Estimates, from a fitted model

For each compound: ML-estimated band gap E_g [eV]; ML-estimated hardness [gigapascals]; ML-estimated melting point [K]
KRb(PSe4)2, 2.3 0.98 702
Mg4Na4Si19, 0.8 4.84 1026
Cs4SbP2.85As0.15Se7, 1.9 1.14 833
Ce5Na2Cl9, 1.7 1.75 1080
Ba4CdSe4S, 2.7 1.90 1628
Be0.5Mg0.5Se, 4.3 2.68 1589
W2SnS5, 1.3 3.25 1390
Mn6FeGe7S21, 2.1 2.67 1139
FeBiSe3S9, 1.2 1.44 613
SbAgPtSe3, 0.72 1.48 927
Tl2SiTe3, 0.8 0.84 752
Hg4As2Cl3, 1.7 0.79 592
Na0.4K0.6TiAsO5, 3.3 4.91 1280
Ag3Bi2CsTe5, 0.39 0.81 916
GaH12Ti3N, 2.2 3.27 744
RbTb1.2Ho0.8CuSe4, 1.6 2.26 1489
Pb2Ga2S5, 2.3 1.76 1111
InTe4Sb14I3S14, 1.1 0.92 821
Ba0.9O0.1SiN2 (space group Cmce), 4.1 11.4 1907
copper diiodide, 1.5 0.79 649
Li5PS4Br2, 3.6 1.40 896
Sb2Te2.5Se0.5, 0.31 0.65 862
Cu0.15Ag2.85AsSe4 (space group Pmn21), 1.0 1.11 805
Zn0.9V0.1P2, 1.4 7.0 1268